Properties predicted by machine learning for possibly hypothetical materials (not simulated directly).

IrSi on amorphous SiO2; ML-DFT-r2SCAN (remark: a learned potential made the glass); unrelaxed work of separation: 0.57 J/m²
La3Au on amorphous ZrO2; ML-DFT-r2SCAN (remark: a learned potential made the glass); unrelaxed work of separation: 3.77 J/m²
crystalline W3ZrN4/ZrO2 interface; ML-DFT-r2SCAN (remark: a learned potential made the glass); unrelaxed work of separation: 1.60 J/m²
Si3Hf/Al2O3 interface; ML-DFT-r2SCAN (remark: a learned potential made the glass); unrelaxed work of separation: 1.37 J/m²
BaTi/HfO2 interface, with 2 interfacial O atoms per nm²; ML-DFT-r2SCAN (remark: a learned potential made the glass); unrelaxed work of separation: 2.85 J/m²
MgNb/HfO2 interface; ML-DFT-r2SCAN (remark: a learned potential made the glass); unrelaxed work of separation: 1.93 J/m²
largely disordered LuCu/ZrO2 interface, with 4.5 interfacial O atoms per nm²; ML-DFT-r2SCAN (remark: a learned potential made the glass); unrelaxed work of separation: 4.63 J/m²
HfTi/HfSiO4 interface; ML-DFT-r2SCAN (remark: a learned potential made the glass); unrelaxed work of separation: 3.30 J/m²
AlMn/Al2O3 interface; ML-DFT-r2SCAN (remark: a learned potential made the glass); unrelaxed work of separation: 1.48 J/m²
Ta3Be on amorphous SiO2; ML-DFT-r2SCAN (remark: a learned potential made the glass); unrelaxed work of separation: 2.50 J/m²
Mg3Zr/Al2O3 interface; ML-DFT-r2SCAN (remark: a learned potential made the glass); unrelaxed work of separation: 1.62 J/m²
AgCu on amorphous SiO2; ML-DFT-r2SCAN (remark: a learned potential made the glass); unrelaxed work of separation: 0.23 J/m²